Machine-learning estimates, not calculations

film of monoclinic MoTe2(001) on RuAl(100) by ML-estimated r2SCAN+rVV10 → W_sep 2.3 J/m²